Estimates, from a fitted model

Columns: ML-estimated thermal conductivity [W/(m K)]; ML-estimated bulk modulus [gigapascals]; ML-estimated hardness [GPa]; ML-estimated melting temperature [K]; ML-estimated enthalpy of formation from the elements [eV/atom]
Ca2.86Fe0.14Al2Si3O12H0.28 | 5.6 162 14.2 1880 -3.36
Yb2Y2Si6Tm2O21 | 4.16 150 10.4 2171 -3.56
Y2MgGe2 | 13.3 76 5.5 1923 -0.85
V0.5Ta0.5C | 27.5 310 32.0 3292 -0.65
YSbSe2O | 1.65 60 2.31 1313 -1.73
Nd4SO7 | 1.77 128 7.5 2065 -3.34
LiFe2S2 | 3.30 52 2.48 1293 -0.78
LiMn3Cl7 | 1.32 26.4 0.95 856 -1.65
C3N (Cmmm, orthorhombic) | 40.3 43.4 16.5 1026 0.19
Li6MoN4 | 5.4 71 5.2 1331 -0.75
BaGa2SiTe6 | 0.62 26.9 2.88 1059 -0.70
PtGeS4 | 16.2 39.8 2.71 1085 -0.41
BaNd2S4 | 1.38 62 2.85 1954 -2.41
Li2La2Ru2CO10 | 2.13 106 5.9 1451 -2.32
GdSbPt | 2.81 115 5.01 1905 -1.27
Rb9Ba6La2Cl27 | 0.71 19.9 0.57 1013 -2.60
Hf3CuSe4Cl2 | 2.70 58 3.20 1473 -1.41
Si0.96Au0.04 | 18.9 94 7.9 1257 0.00
CdSnSb2 | 3.41 47.9 2.15 679 -0.05
Na2Ta5Al3O18 | 2.06 138 11.3 1800 -3.06
La3ReSb3Se6O5 | 1.13 64 2.75 1344 -1.81
Ba5Ta2Co12P16 | 11.0 104 8.4 1598 -0.79
RbTa3Cl16 | 0.76 10.4 1.02 525 -1.56
InGaCuO4 | 6.4 162 8.2 1716 -1.72
GePbS2 | 0.84 40.8 1.04 976 -0.47
CsBeI3 | 0.54 11.0 0.75 709 -1.20
ZrCoAu | 9.9 165 6.2 1615 -0.47
BaTcBi2O6 | 1.31 81 4.14 1410 -1.84
LaZnSO | 2.48 78 4.26 1674 -2.43
CaTi2P2O | 4.25 92 6.9 1841 -1.90
Cs(NiS)2 | 3.60 34.3 2.21 1278 -0.76
Ti5CuP2 | 8.4 150 9.5 1965 -0.90